Surrogate-model predictions

Compound, Method, Remark, Work of separation [J/m²]
Fd-3m Bi2Ru2O7(111) on R-3m HgIn(10-14), surrogate r²SCAN+rVV10, -, 1.42
hexagonal Pt2Si3 (10-10) covered by cubic ScS (100), surrogate r²SCAN+rVV10, -, 1.43
Pnma Nb2C(100) on P6/mmm YCu5(10-10), surrogate r²SCAN+rVV10, -, 3.46
hexagonal MgB2 (10-11) covered by AlB2-type YbSi2 (11-20), surrogate r²SCAN+rVV10, -, 1.96
fcc Pt (100) covered by orthorhombic Co2Si (101), surrogate r²SCAN+rVV10, -, 4.77
cubic GaSb (110) covered by tetragonal W5Si3 (101), surrogate r²SCAN+rVV10, this method failed a lab check: work of separation, 2.06
face-centered cubic Ni (110) covered by monoclinic NbTe2 (20-1), surrogate r²SCAN+rVV10, -, 1.78
β-Zr2N2S (0001) covered by hexagonal WS2 (0001), surrogate r²SCAN+rVV10, -, 0.33
tetragonal MoO2 (001) covered by tetragonal W5Si3 (100), surrogate r²SCAN+rVV10, -, 2.85
rhombohedral Cs2O (0001) covered by cubic TiN (100), surrogate r²SCAN+rVV10, this method failed a lab check: work of separation, 0.35
cubic Pd3Sn (100) covered by cubic TiIr3 (100), surrogate r²SCAN+rVV10, -, 5.52
tetragonal Ba2ZrO4 (001) covered by Pu2C3-type Y2C3 (100), surrogate r²SCAN+rVV10, this method failed a lab check: work of separation, 1.01